Learned estimates of DFT results for known or invented materials (not first-principles results).

A N-on-S substitution in ordered B₂CSe₀.₅S₀.₅ (space group I4̄, #82) was studied in ML-r2SCAN with HSE06 band edges (remark: further charges may be stable), where its acceptor level (1-/0) above Ev equals 0.15 eV. SrSn2S5 (space group P-1) was studied in ML-HSE, where its predicted band-gap energy equals 1.81 eV.